Machine-learning estimates, not calculations

At the estimated HSE06 level, interstitial Cr next to interstitial N in diamond cubic Si (Fd-3m) shows an E_b (positive means attraction) for Fermi level in the middle of the gap of 1.6 eV.
At the ML-HSE06 level, the complex formed by a silver-on-silicon substitution and a vanadium interstitial defect in α-quartz silica (P3_221) shows an E_b (positive means attraction) for neutral defects of 8.02 eV.
At the ML-HSE06 level, a nitrogen–sulfur defect pair (N_O–S_O) in argutite (germania) shows an E_b (positive means attraction) for neutral defects of 0.17 eV.
At the ML-HSE06 level, an oxygen divacancy (Vac_O–Vac_O) in baddeleyite (zirconium dioxide) shows an E_b (positive means attraction) for (Vac_O–Vac_O)′′ from Vac_O′ + Vac_O′ of 0.21 eV.
According to ML-estimated HSE06, a beryllium–lithium defect pair (Be_Sr–Li_Ti) in tetragonal STO has an E_b (positive means attraction) for (Be_Sr–Li_Ti)^× from Be_Sr^• + Li_Ti′ of 0.56 eV.
At the ML-HSE06 level, a hafnium–strontium defect pair (Hf_O–Sr_Si) in tetragonal hafnium silicate (I4_1/amd) shows an E_b (positive means attraction) for (Hf_O–Sr_Si)′′′′ from Hf_O′′ + Sr_Si′′ of -0.3 eV.
According to ML-HSE06, a phosphorus–carbon defect pair (P_Ga–C_i) in cubic gallium antimonide has an E_b (positive means attraction) for Fermi level at the valence band maximum of 0.63 eV.
According to ML-estimated HSE06, Ge on Zn's site next to Sb on Zn's site in InGaZnO4 (P2/m) (an ordered alloy) has an E_b (positive means attraction) for (Ge_Zn–Sb_Zn)^••• from Ge_Zn^•• + Sb_Zn^• of -0.56 eV.
At the estimated HSE06 level, interstitial Li next to interstitial Li in diamond-cubic Ge (Fd-3m) shows an E_b (positive means attraction) for (Li_i–Li_i)^•• from Li_i^• + Li_i^• of -0.24 eV.
According to ML-HSE06, a bromine–vacancy defect pair (Br_O–Vac_Cu) in cuprite (copper(I) oxide) has an E_b (positive means attraction) for (Br_O–Vac_Cu)^× from Br_O^• + Vac_Cu′ of 2.16 eV.
At the ML-predicted HSE06 level, a silver–potassium defect pair (Ag_Sn–K_Sn) in α-tin monoxide (P4/nmm) shows an E_b (positive means attraction) for Fermi level at the conduction band minimum of -0.15 eV.
At the ML-predicted HSE06 level, Te on O's site next to Ti on Hf's site in monoclinic HfO2 (P21/c) shows an E_b (positive means attraction) for neutral defects of 1.09 eV.